Machine-learning estimates, not calculations

{"formula": "monoclinic HfO2", "sg": "P21/c", "case": "Cd on Hf's site next to Sr on Hf's site", "xc": "estimated HSE", "remark": "shallow levels aren't counted", "(0/1−) CTL above the VBM [eV]": 0.96}
{"formula": "monoclinic ZrO2", "sg": "P21/c", "case": "As on Zr's site next to Hf on Zr's site", "xc": "estimated HSE", "remark": "shallow levels aren't counted", "(1+/1−) CTL above the VBM [eV]": 3.15}
{"formula": "β-trisilicon tetranitride", "case": "phosphorus–rhenium complex (P_{Si}–Re_{Si})", "xc": "surrogate HSE", "remark": "shallow levels aren't counted", "(2+/1+) CTL above the VBM [eV]": 2.1}
{"formula": "gallium mononitride (GaN)", "case": "sodium–chlorine complex (Na_{Ga}–Cl_{i})", "xc": "surrogate HSE", "remark": "shallow levels aren't counted", "(1+/0) CTL above the VBM [eV]": 0.41}